# ML estimates for possibly hypothetical materials

Mg2In9Ga2Rh3Au4 (Imm2); ML-r2SCAN; ρ(300 K): 24.3 μΩ-cm
Zr2ZnBN (R-3m); ML-r2SCAN; ρ(300 K): 35.8 μΩ-cm
Mg₂ScNi₆ (Cmmm, #65); ML-r2SCAN; ρ(300 K): 12.7 μΩ-cm
NbGe (C2/m, #12); ML-r2SCAN; ρ(300 K): 59 μΩ-cm
SrCuGa₃ (I4mm, #107); ML-r2SCAN; ρ(300 K): 12.9 μΩ-cm
KGaSn₇ (P4̄3m, #215); ML-r2SCAN; ρ(300 K): 68 μΩ-cm
Ta₂₄W₇Co (Fmmm, #69); ML-PBEsol; ρ(300 K): 18.0 μΩ-cm
TlCo₂S₂ (I4/mmm, #139); ML-PBEsol; ρ(300 K): 65 μΩ-cm
Co12SnGe2H12 (P4/nmm); ML-r2SCAN; ρ(300 K): 23.3 μΩ-cm
ZrRu₂B₂ (P3̄1m, #162); ML-r2SCAN; ρ(300 K): 42.4 μΩ-cm
Co₂MoSi (P4/mmm, #123); ML-PBEsol; ρ(300 K): 11.8 μΩ-cm
Sc₂NS (R3̄m, #166); ML-r2SCAN; ρ(300 K): 23.2 μΩ-cm
Ti₅Si₃N (P6₃/mcm, #193); ML-r2SCAN; ρ(300 K): 56 μΩ-cm
Nb₅Rh₄Ge₄ (I4/m, #87); ML-r2SCAN; ρ(300 K): 87 μΩ-cm
Ba₂Na₄Mg₄Sn₃Ge (R3̄m, #166); ML-PBEsol; ρ(300 K): 85 μΩ-cm
Y₅Co₄GeB₂₀ (P1, #1); ML-r2SCAN; ρ(300 K): 59 μΩ-cm
ScHf₂B₂ (P4/mbm, #127); ML-r2SCAN; ρ(300 K): 43.1 μΩ-cm
dimolybdenum nitride (Pnnm, #58); ML-r2SCAN; ρ(300 K): 26.0 μΩ-cm
BaAg₂VS₄ (F4̄3m, #216); ML-r2SCAN; ρ(300 K): 153 μΩ-cm
ZrTi₈Ge₄C₂ (P3̄m1, #164); ML-r2SCAN; ρ(300 K): 70 μΩ-cm
YMg₂In (Fm3̄m, #225); ML-r2SCAN; ρ(300 K): 15.3 μΩ-cm
SrSn₂Al₉ (P6/mmm, #191); ML-r2SCAN; ρ(300 K): 13.9 μΩ-cm
CrPd₂Te₄ (C2/m, #12); ML-PBEsol; ρ(300 K): 57 μΩ-cm
BaSr₂Pd (Cmcm, #63); ML-r2SCAN; ρ(300 K): 50 μΩ-cm